Estimated by a model fitted to DFT

{"compound": "cubic TiIr3 (100) grown on hexagonal Zr (10-10)", "method": "estimated r2SCAN+rVV10", "separation work [J/m^2]": 5.85}
{"compound": "tetragonal ZnSnAs2 (110) grown on cubic C (110)", "method": "estimated r2SCAN+rVV10", "separation work [J/m^2]": 2.14}
{"compound": "cubic CoSi (100) grown on hexagonal VP (10-10)", "method": "estimated r2SCAN+rVV10", "separation work [J/m^2]": 2.82}
{"compound": "cubic LaNi2 (110) grown on TaN (10-10) [P-62m]", "method": "estimated r2SCAN+rVV10", "separation work [J/m^2]": 3.63}
{"compound": "tetragonal Ta3B2 (110) grown on 3C-Ag (100)", "method": "estimated r2SCAN+rVV10", "separation work [J/m^2]": 3.05}
{"compound": "α-CaF2 (111) grown on cubic CuCl (111)A", "method": "estimated r2SCAN+rVV10", "separation work [J/m^2]": 0.29}
{"compound": "Be(0001) on VB(111) (CrB structure)", "method": "estimated r2SCAN+rVV10", "remark": "this method has passed no lab check, and failed one on pairs that react", "ideal work of separation (W_sep) [J/m^2]": 4.33}
{"compound": "Ti-terminated Ti2AlN (0001) with a Zr (0001) overlayer", "method": "estimated r2SCAN+rVV10", "remark": "this method has passed no lab check, and failed one on pairs that react", "ideal work of separation (W_sep) [J/m^2]": 4.1}